compound & space group & theory & remark & maximum zone-center phonon frequency (no LO-TO splitting) [cm⁻¹] \\
\hline
manganese bromide & R3̄m & ML-r2SCAN+U+rVV10 & without LO-TO splitting & 210 \\
copper nitrate & I4₁/a & ML-r2SCAN+U & without LO-TO splitting & 1560 \\
Rb₄U₃InFeO₁₄ & I4/mmm & ML-r2SCAN+U & without LO-TO splitting & 791 \\
magnesium beryllium iridium carbide MgBeIr₇C₈ & P6cc & ML-r2SCAN & without LO-TO splitting & 973 \\
TiSn₄Ge₇S₃O₂₁ & P4₂/mmc & ML-r2SCAN & without LO-TO splitting & 923 \\
strontium disulfate & P1̄ & ML-r2SCAN & without LO-TO splitting & 1343 \\
Rb2CdSi15Sn4 & Fmmm & ML-r2SCAN & without LO-TO splitting & 470 \\
neodymium nickel aluminum selenide Nd₃NiAlSe₇ & P6₃ & ML-r2SCAN & without LO-TO splitting & 384 \\
Ca₁₂Al₉Si₆Ni₄Ge₂P₃ & P6̄2m & ML-r2SCAN & without LO-TO splitting & 424 \\
Cu2(PoO3)Br2 & P21/m & ML-r2SCAN+U+rVV10 & without LO-TO splitting & 664 \\
V(HSO₃)₂·2H₂O & P2₁/c & ML-r2SCAN+rVV10 & without LO-TO splitting & 3508 \\
zinc aluminum selenide & R3̄m & ML-r2SCAN+rVV10 & without LO-TO splitting & 459 \\